Machine-learning estimates for materials that may not exist.

[ML-r2SCAN+rVV10] Zr5Al4 [P63/mcm]: interband contribution to ε_2 at 1.25 eV = 27.8
[ML-r2SCAN+U shifted to the HSE06 gap] MnLu₃O₆ [R3̄]: refractive index for 589 nm light polarised normal to the c axis = 2.15
[ML-DFT-r2SCAN] beta-NaFeO2-type magnesium tin nitride: phonon free energy at 298 K = 50 meV/atom
[ML-r2SCAN+rVV10] C₄H₁₁NO₃S [P2₁/c]: energy offset of the second conduction band from the first = 0.27 eV
[ML-r2SCAN+rVV10 shifted to the HSE06 gap] BaAg₂GeOS₃ [P1]: optical anisotropy Δn in the long-wavelength limit = 0.169
[ML-DFT-r2SCAN] Ca₅CuBi₃ [P6₃/mcm]: μ_0M_s = 0.018 T
[ML-r2SCAN+rVV10] C₄H₁₂N₂S₂Si [C2/c]: phonon free energy at 298 K = 191 meV/atom
[ML-r2SCAN+U] Sc2MnCrCu2O9 [Pnnm]: energy of the lowest non-ferromagnetic order relative to the ferromagnetic state = -15 meV per magnetic atom
[ML-DFT-r2SCAN] Ni3Ta2O8 [Cmce], neutral O vacancy, O-rich: formation energy of the unrelaxed defect = 5.6 eV
[ML-r2SCAN+rVV10] Bi3InSn2Te8 [C2/m], at 300 K: κ_L,c = 0.60 W/mK
[ML-DFT-r2SCAN] CuTmO₂ [R3̄m]: phonon free energy at 100 K = 51.9 meV/atom
[ML-DFT-r2SCAN] Ni₅ZnCl₁₂ [C2/m]: r2SCAN gap without SOC = 2.75 eV
[ML-r2SCAN+rVV10] Ba₂NI [R3̄m]: m*_DOS (electrons) = 1.16 m₀
[ML-DFT-r2SCAN] BiCuF6 [R-3], (11-20) surface: position of filled surface states above the valence band edge = 0.143 eV
[ML-DFT-r2SCAN] NaMn2S3O13 [C2/m], (001) surface: estimated surface bandgap E_g = 0.50 eV
[ML-DFT-r2SCAN] Ba₆Sr₃Fe₉Ni₈Sn₆ [Pc]: interband contribution to ε_2 at 3 eV = 10.1